Estimates, from a fitted model

Columns: ML-estimated energy of formation [eV/at.]; ML-estimated volume per atom [Å³]
HfBr4 = -1.58, 32.7
Cu₈Si₂₁ = -0.01, 16.66
In6WI2O17 = -1.54, 13.32
GaCo3As4 = -0.32, 15.03
Zr0.02Nb0.98N0.98 = -1.16, 10.54
InMg₂ = -0.13, 22.8
Cs₃Sc₂I₉ = -1.62, 43.3
Nb2Co = -0.13, 15.48
CsH₂F₃ = -2.17, 16.40
Rb2PCl6 = -1.47, 27.5
Na₂GdF₅ = -3.70, 13.45
Tm₂P₂Cl₂O₇ = -3.11, 14.87
YAu₃ = -0.66, 19.31
Na6Au2Se3O15 = -1.23, 14.33
KGaSi2O6 = -2.84, 12.82
Sc₃GeBr₁₃ = -1.62, 31.8
Zr₅Ge₂.₇₇Ru₀.₂₃ = -0.87, 19.49
EuBr₃ = -2.03, 30.1
SbMo = -0.07, 19.52
ordered Ba₀.₂₅Sr₀.₇₅LiSb = -1.02, 28.3
Cs₂Y₂MnS₅ = -1.94, 28.1
In₂S = -0.41, 24.6
H₄IClO₄ = -0.51, 12.78
Na₁.₈₈₄Si₁.₈₈₅B₀.₀₆O₄.₉₃₉ = -2.86, 13.23